Rough figures, taken from calculations and perturbed at random.

Approximate HSE06 predicts the partition energy in Si0.5Ge0.5 relative to Si for arsenic substituted for germanium or silicon at the interface of Si0.5Ge0.5 grown on Si(111) (2D concentration of 1.95×10¹⁴ atoms per cm²) (remark: the alloy is an ordered stand-in) to be about 0.1 eV.
Question: For S in place of Ge or Si at the interface of Si0.5Ge0.5 on Si(111) (1.95×10¹⁴ per cm²) (remark: the alloy is an ordered stand-in), what is the partition energy in Si0.5Ge0.5 relative to Si in approximate r2SCAN? Answer: 0.0 eV.
Using approximate r2SCAN, we find that the partitioning energy (bulk Ge minus bulk Si) for the F interstitial at the interface between Ge and the Si(110) substrate (2D concentration of 1.59×10¹⁴ atoms per cm²) is -0.1 eV.
We consider interfacial B occupying Ga or In lattice sites in the In0.25Ga0.75As/GaAs(001) heterostructure (2D concentration of 1.56×10¹⁴ atoms per cm²), for which the approximate HSE06 E(dopant in In0.25Ga0.75As) − E(dopant in GaAs) is -0.05 eV.
What does approximate r2SCAN give for the partition energy in Si0.5Ge0.5 relative to Si of interfacial F_i in Si0.5Ge0.5/Si(111) (2D concentration of 1.95×10¹⁴ atoms per cm²) (remark: the alloy is an ordered stand-in)? 0.0 eV.
The E(dopant in Al0.5Ga0.5As) − E(dopant in GaAs) that approximate HSE06 assigns to the Al0.5Ga0.5As/GaAs(001) heterostructure with an interfacial As atom replaced by Te (2D concentration of 1.56×10¹⁴ atoms per cm²) is about -0.2 eV.
If you need the partition energy in Si0.5Ge0.5 relative to Si for arsenic substituted for germanium or silicon at the interface of Si0.5Ge0.5 grown on Si(001) (2D concentration of 1.69×10¹⁴ atoms per cm²) (remark: the alloy is an ordered stand-in), approximate r2SCAN gives about 0.13 eV.
Checked the approximate HSE06 E(dopant in In0.25Ga0.75As) − E(dopant in GaAs) for an interstitial copper atom at the interface of In0.25Ga0.75As grown on (001)-oriented GaAs (2D concentration of 1.56×10¹⁴ atoms per cm²) and got about -0.26 eV.
The approximate HSE06 prediction for the E(dopant in In0.25Ga0.75As) − E(dopant in GaAs) of interfacial B occupying Ga or In lattice sites in the In0.25Ga0.75As/GaAs(001) heterostructure (2D concentration of 1.56×10¹⁴ atoms per cm²) is -0.3 eV.
